Surrogate-model predictions

Crystal	Method	Remark	Work of separation [J/m²]
tetragonal CuGaS2 (101)/orthorhombic CaZrO3 (001)	ML-estimated r2SCAN+rVV10	-	0.91
413 MAX phase AlTi4N3 (0001)/monoclinic Zn2V2O7 (021)	ML-estimated r2SCAN+rVV10	this method failed a lab check: work of separation	4.16
CrB-type NiB (111)/hexagonal WC (10-10)	ML-estimated r2SCAN+rVV10	-	3.61
Pb (111)/SrMoO4 (001) (scheelite structure) interface	ML-estimated r2SCAN+rVV10	this method failed a lab check: a work of adhesion's change between two substrates	0.35
cubic K2PtCl6 (111)/tetragonal Ba2CaWO6 (101)	ML-estimated r2SCAN+rVV10	-	0.79
Fm-3m Co2MnGe(111) on P63mc PbI2(0001)	ML-estimated r2SCAN+rVV10	this method failed a lab check: work of separation	0.65
I4/mmm VNi3(101) on I4/mmm Y2BiO2(103)	ML-estimated r2SCAN+rVV10	-	2.49
L12 NbIr3 (100)/cubic ZrMo2 (111)	ML-estimated r2SCAN+rVV10	-	6.01
fcc Al (111)/cubic Sr3SnO (100)	ML-estimated r2SCAN+rVV10	-	1.3
orthorhombic Zr2Se (110)/orthorhombic HfSi (001)	ML-estimated r2SCAN+rVV10	-	2.89
Fm-3m SrS(100) on I41/amd HfSiO4(110)	ML-estimated r2SCAN+rVV10	-	0.48
cubic TmAu (111)/rhombohedral AgScO2 (0001)	ML-estimated r2SCAN+rVV10	this method failed a lab check: work of separation	3.53
orthorhombic PtSi (100)/hexagonal TiB2 (0001)	ML-estimated r2SCAN+rVV10	-	4.8
fcc Al (111)/orthorhombic Ca2Ge (011)	ML-estimated r2SCAN+rVV10	this method failed a lab check: work of separation	1.21
cubic LuRh2 (100)/cubic YZn (110)	ML-estimated r2SCAN+rVV10	-	3.62
Pnma SrCaSi(100) on Pm-3m Ca3PN(100)	ML-estimated r2SCAN+rVV10	-	1.33
fcc Al (100)/spinel Mg2GeO4 (110)	ML-estimated r2SCAN+rVV10	this method failed a lab check: work of separation	2.14
cubic ScAs (100)/hexagonal WS2 (0001)	ML-estimated r2SCAN+rVV10	this method failed a lab check: work of separation	0.3
Pnma SrNbO3(010) on Cmcm TiSi2(010)	ML-estimated r2SCAN+rVV10	-	2.63
cubic Cu3Au (100)/tetragonal SnO (001)	ML-estimated r2SCAN+rVV10	this method failed a lab check: work of separation	1.42
cubic Co2MnSi (111)/bcc Ta (110)	ML-estimated r2SCAN+rVV10	-	4.86
cubic LaS (100)/TiSi2 (010) [Fddd]	ML-estimated r2SCAN+rVV10	-	1.57
trigonal TiTe2 (0001)/hexagonal Pt2Si3 (0001)	ML-estimated r2SCAN+rVV10	-	1.38
tetragonal Cu2ZnSiTe4 (001)/cubic Ba2MgWO6 (100)	ML-estimated r2SCAN+rVV10	-	1.15